Predictions of a model fitted to DFT for materials that may not exist (not simulated directly).

ML-RPBE run on triclinic ordered Mg0.75Zn0.25Al3 (P-1, No. 2), (001)-oriented surface finished: adsorption energy of C by RPBE = 3.01 eV
ML-RPBE run on orthorhombic GaIr5 (Cmmm, No. 65), (131)-oriented surface finished: adsorption energy of O by RPBE = 0.67 eV